Task: estimate the ML-r²SCAN result for orthorhombic ScHfSi$_2$ in Amm2.
Answer: elastic constant (C44) 75.6 GPa

Q: What does ML-r²SCAN give for monoclinic H$_3$Ba(CO$_3$)(PO$_4$) in P2$_1$?
A: The elastic constant (C44) is 18.9 GPa.

Task: estimate the ML-r²SCAN+U result for Ni3V2Cr(PO4)6 in P1.
Answer: elastic constant (C44) 55.0 GPa

Q: What does ML-r²SCAN give for triclinic BiHfF$_7$ in P1?
A: The elastic constant (C44) is 30.4 GPa.

Task: estimate the ML-r²SCAN result for tetragonal Zr$_2$Ni in I4/mmm.
Answer: elastic constant (C44) 50.7 GPa

Task: estimate the ML-r²SCAN result for Ge3(AsO4)F3 in P1.
Answer: elastic constant (C44) 12.0 GPa

Q: What does ML-r²SCAN give for monoclinic Ta$_4$TiBi$_2$IrW$_5$ in P2/m?
A: The elastic constant (C44) is 29.0 GPa.

Task: estimate the ML-r²SCAN result for orthorhombic Ti$_3$V$_3$C$_4$ in Amm2.
Answer: elastic constant (C44) 146.4 GPa

Q: What does ML-r²SCAN give for monoclinic HPr$_2$(CN$_2$)$_2$F$_3$ in C2/c?
A: The elastic constant (C44) is 38.5 GPa.

Task: estimate the ML-r²SCAN result for orthorhombic Zr$_5$Mn$_4$Zn in Pmmm.
Answer: elastic constant (C44) 59.5 GPa

Task: estimate the ML-r²SCAN result for orthorhombic Cu$_3$SnTe$_2$S$_2$ in Cmm2.
Answer: elastic constant (C44) 27.3 GPa

Q: What does ML-r²SCAN+rVV10 give for monoclinic NiSnSe$_3$ in C2/m?
A: The elastic constant (C44) is 15.8 GPa.

Q: What does ML-r²SCAN give for trigonal Ba$_2$PtSn$_6$ in P-3m1?
A: The elastic constant (C44) is 24.5 GPa.

Task: estimate the ML-r²SCAN result for tetragonal CaZn$_8$Cu$_4$ in I4/mmm.
Answer: elastic constant (C44) 34.6 GPa

Q: What does ML-r²SCAN give for Nb5TaRu2 in I4/mmm?
A: The elastic constant (C44) is 67.9 GPa.

Task: estimate the ML-r²SCAN result for monoclinic Sc$_2$ZnSn$_2$ in C2/m.
Answer: elastic constant (C44) 42.1 GPa

Task: estimate the ML-r²SCAN result for Ti2CuSi4 in Cmcm.
Answer: elastic constant (C44) 123.4 GPa

Q: What does ML-r²SCAN give for tetragonal NbMnW2 in P4/mmm, tetragonal?
A: The elastic constant (C44) is 82.2 GPa.

Q: What does ML-r²SCAN+rVV10 give for trigonal SnAs$_4$Se$_7$ in P-3m1?
A: The elastic constant (C44) is 20.9 GPa.

Q: What does ML-r²SCAN give for tetragonal PtIn$_4$Ga in I4$_1$/amd?
A: The elastic constant (C44) is 29.0 GPa.

Task: estimate the ML-r²SCAN+rVV10 result for monoclinic Na$_2$ZrTe$_3$ in Cc.
Answer: elastic constant (C44) 12.7 GPa

Q: What does ML-r²SCAN give for hexagonal La$_2$Pt$_3$Ge in P6$_3$/mmc?
A: The elastic constant (C44) is 26.5 GPa.

Q: What does ML-r²SCAN give for Cr5Rh2 in C2/c?
A: The elastic constant (C44) is 79.0 GPa.

Q: What does ML-r²SCAN give for Sc4InCuPtRh in Imm2?
A: The elastic constant (C44) is 41.7 GPa.